Properties predicted by machine learning.

- tetragonal AgMg2AlS4 in I-42m, No. 121: ML-DFT (r2SCAN) electron Frohlich coupling 0.70
- orthorhombic Ba3Sr2Al10O20 in Fdd2, No. 43: ML-DFT (r2SCAN) electron Frohlich coupling 2.95